Predictions of a model fitted to DFT for materials that may not exist (not simulated directly)

amorphous Ta oxynitride with 58% N by ML-r2SCAN+rVV10 (remark: a learned potential made the glass) => energy of formation from the elements -2.00 eV/atom
Ir2CoO4 [I4_1/amd] by ML-r2SCAN+U => predicted band gap 0.92 eV
(100) Tl5CsO8 surface [C2/m] by ML-DFT-r2SCAN => ionization energy 5.19 eV
(20-1) IrFe2MnO6 surface [C2/m] by ML-r2SCAN+U+rVV10 => work function Φ 5.23 eV
film of La3Y on amorphous ZrO2 by ML-DFT-r2SCAN (remark: a learned potential made the glass) => unrelaxed W_sep 4.03 J/m²
Ga14YSbSe23 [Pmc2_1], neutral Se vacancy, μ_Se at the Se-rich limit by ML-DFT-r2SCAN => energy of formation 1.68 eV
CdAg2GeTeSe3 [Cm], Li atom occupying a Cd lattice site, optimal growth conditions for forming the defect by ML-r2SCAN+rVV10 with HSE06 band edges (remark: further charges may be stable) => formation energy (EF = Eg/2) 0.22 eV
BiPtTe [P213] by ML-r2SCAN+rVV10 => K0 101 GPa